Estimates, from a fitted model

For each compound: ML-estimated formation energy [eV per atom]; ML-estimated Debye temperature Θ_D [kelvin]; ML-estimated volume per atom [Å³]; ML-estimated highest phonon frequency [wavenumbers]
NiP4 -0.31 521 15.4 477
Si2Ir -0.50 307 15.0 348
NP3 -0.03 384 16.3 806
Ge2Na2O5 -2.0 412 13.8 916
GaClO -1.9 280 18.5 770
Eu3Au2 -0.72 136 31 119
EuAu2 (space group P6_3/mmc) -0.75 156 23 126
MgH2Br2O -1.5 241 17.5 2175
Cu3Si -0.09 394 11.9 322
Pr2Pt -0.8 169 27 143
CaCo 0.02 243 25 296
Fe0.01Ga1.99O3 -2.3 562 10.4 764
Sr3Ga2O6 -2.8 411 14.0 677
Ca3FeP3 -1.1 378 22 389
cesium pertechnetate -1.8 170 21 936
GdTl4 -0.25 124 27 121
LaNi5Ru3 -0.11 325 14.4 292
EuRu5 (space group P6_3/mmc) 0.02 301 16.4 268
Nd4TmClO7 -3.7 353 16.7 614
Er3TiMn18Co2Ge19 -0.34 462 14.7 350
Al2Sb3N5 -0.43 413 14.3 769
VAu3 -0.02 188 16.2 186
RbBrCl2 -1.2 131 32 323
MgAs -0.59 323 22 302